Formula	Symmetry	Method	Estimated smallest direct band-gap energy E_g,dir [eV]
triclinic K6Mg3Zn3AsP9	P-1	ML-HSE06	1.6
monoclinic CuIn5Te8	C2	ML-r²SCAN	0.6
orthorhombic Rb2AgTaS4	Fddd	ML-r²SCAN	2.9
monoclinic C6H8CdGe6S6	P2_1/c	ML-r2SCAN+rVV10	2.3